Estimates from a network trained on simulations (not simulated directly).

| Compound | Space group | Functional | Predicted Eg [eV] |
|---|---|---|---|
| SrCa3CdAs2P2 | Amm2 | ML-HSE06 hybrid DFT | 0.6 |
| Dion–Jacobson layered perovskite CsSr2Nb3O10 | - | ML-G0W0 with spin-orbit coupling | 3.4 |
| LaAg16Sc8Al7Se32 | P-4 | ML-HSEsol | 2.5 |
| SrLaInS4 | Pmc21 | ML-HSE06 hybrid DFT | 2.4 |
| Zn4Se2SO | C2/c | ML-DD-r²SCANH with spin-orbit coupling | 2.6 |
| NbTcN | P4/nmm | ML-HSE06 hybrid DFT | 0.0 |
| BiAl3Te6 | P-31c | ML-HSE06 hybrid DFT | 2.0 |
| Na5Li2Te2 | P4/nmm | ML-HSE06 hybrid DFT | 0.0 |
| Y2GeTe | R-3m | ML-HSE06 hybrid DFT | 0.0 |
| SrGa2As2 | P2/m | ML-HSE06 hybrid DFT | 0.8 |
| Li5TaO5 | C2/m | ML-GW (G0W0@r²SCAN) | 6.3 |
| kotoite (trimagnesium diborate) | - | ML-HSE06 hybrid DFT | 7.4 |
| NaSrN | P4_2/mmc | ML-evGW0 | 1.1 |
| Cs3Al2Ag3Pd6O16 | I4/mmm | ML-HSE06 hybrid DFT | 0.4 |
| Zr5Ge2Sb2 | Cmce | ML-HSE06 hybrid DFT | 0.0 |
| aluminium orthovanadate | Pnma | ML-DD-RSH-CAM | 6.5 |